* LiCuF3 [Cmcm, orthorhombic]: ML-DFT-r2SCAN minimum lattice thermal conductivity 1.3 W m⁻¹ K⁻¹
* SrGa2O4 [Cmc2_1, orthorhombic]: ML-DFT-r2SCAN minimum lattice thermal conductivity 1.1 W m⁻¹ K⁻¹
* K2SeSO7 [C2/c, monoclinic]: ML-DFT-r2SCAN minimum lattice thermal conductivity 0.70 W m⁻¹ K⁻¹
* Ti6NiTe2 [P-62m, hexagonal]: ML-DFT-r2SCAN (remark: probably metallic, and in good metals electrons carry most of the heat) minimum lattice thermal conductivity 1.0 W m⁻¹ K⁻¹
* Y2Co3RuGa4 [P-4m2, tetragonal]: ML-DFT-r2SCAN (remark: probably metallic, and in good metals electrons carry most of the heat) minimum lattice thermal conductivity 0.78 W m⁻¹ K⁻¹
* Sc2SbI2 [P-3m1, trigonal]: ML-DFT-r2SCAN (remark: probably metallic, and in good metals electrons carry most of the heat) minimum lattice thermal conductivity 0.36 W m⁻¹ K⁻¹
* Y2VRu3 [Cmmm, orthorhombic]: ML-DFT-r2SCAN (remark: probably metallic, and in good metals electrons carry most of the heat) minimum lattice thermal conductivity 0.9 W m⁻¹ K⁻¹
* NbV6Sn6 [P6/mmm, hexagonal]: ML-DFT-r2SCAN (remark: probably metallic, and in good metals electrons carry most of the heat) minimum lattice thermal conductivity 1.0 W m⁻¹ K⁻¹
* TaNbWTi [P6_3/m, hexagonal]: ML-DFT-r2SCAN (remark: probably metallic, and in good metals electrons carry most of the heat) minimum lattice thermal conductivity 0.76 W m⁻¹ K⁻¹
* Fr3Li2Ce3CuTe3Se6 [P-1, triclinic]: ML-r²SCAN+rVV10 minimum lattice thermal conductivity 0.33 W m⁻¹ K⁻¹
* CsSn4O8 [I4/m, tetragonal]: ML-r²SCAN+U (remark: probably metallic, and in good metals electrons carry most of the heat) minimum lattice thermal conductivity 0.9 W m⁻¹ K⁻¹
* YNi3Si [P4mm, tetragonal]: ML-DFT-r2SCAN (remark: probably metallic, and in good metals electrons carry most of the heat) minimum lattice thermal conductivity 1.1 W m⁻¹ K⁻¹